Surrogate-model predictions

crystal	functional	remark	work of separation [J/m^2]
Sr3Sn2O7(100)/RuAl2(001) interface	ML-r2SCAN+rVV10	-	0.9
beryllium telluride (110)/silver indium sulfide (110) interface	ML-r2SCAN+rVV10	-	1.3
P41212 Ti5Si4(101) on I4/m Nb4N5(001)	ML-r2SCAN+rVV10	-	2.7
B13C2(0001)/MgAl2C2(0001) interface	ML-r2SCAN+rVV10	this method failed a lab check: work of separation	3